Approximate values from a learned model for real and hypothetical materials:

With ML-HSE06 + SOC, we obtain for In0.125Al0.875As/Al0.875Ga0.125As0.875P0.125 on In0.75Al0.25As(001) (remark: this method failed a lab check) a hole barrier from the first layer into the second of -0.03 eV.
With ML-DFT-r2SCAN, we obtain for AgMg15O16 (I4/mmm) a predicted band gap of 0.44 eV.
Calculations on glassy As17Se70S13 with ML-r2SCAN+D3 (remark: a learned potential made the glass) yield a formation energy of 0.05 eV/atom.
Calculations on the (201) surface of Ti2CuGe2 (P4/mbm) with ML-DFT-r2SCAN yield a surface energy of 1.35 J/m2.
With ML-r2SCAN+rVV10, we obtain for Cu3Au(111) on Al-ended LiAlO2(101) (γ-LiAlO2 structure) (remark: this method failed a lab check) a work of separation of 1.23 J/m².
With ML-r2SCAN+rVV10, we obtain for Ba6P2AsBr3 (R-3) a hole mass of 6.7 m_e.
Calculations on Y3Zr on top of HfO2 with ML-DFT-r2SCAN (remark: a learned potential made the glass; this method failed a lab check) yield an effective work function of 3.31 eV.
With ML-DFT-r2SCAN, we obtain for Tl in the Cu matrix (T = 700 K) a free energy of segregation to grain boundaries of -0.73 eV.
Calculations on Ca3V4(PO4)6 (C2) with ML-r2SCAN+U (remark: without LO-TO splitting) yield a highest zone-center phonon of 1186 cm-1.
Calculations on K2La3TaTe3O4 (P-1) with ML-DFT-r2SCAN yield a shear modulus of 20.3 GPa.
Calculations on the PbSnO3/Bi0.5Y0.5ScO3 interface (substrate: SrZr0.25Hf0.75O3(001)) with an ML model of a dielectric-dependent hybrid + SOC (remark: this method failed a lab check) yield an electron barrier from the first layer into the second of 1.30 eV.
With ML-DFT-r2SCAN, we obtain for KGeO(AsO4) (Cm) a shear modulus of 51 GPa.
Calculations on Bi vacancy hopping in Li5BiO (Cmme) (ion charge: 3, path: the easiest) with ML-HSE06 on a learned potential's paths yield a migration barrier of 1.65 eV.
Calculations on Ag4P (10-1) (C2/c) with ML-RPBE yield a work function of 4.30 eV.
Calculations on Ca2SbIr3Se2O9 (Pm) with ML-r2SCAN, from the Fermi surface yield a mean plasma frequency of 1.68 eV.
With ML-DFT-r2SCAN, we obtain for Al3Zr on top of HfO2 (remark: a learned potential made the glass; this method failed a lab check) an effective work function of 3.49 eV.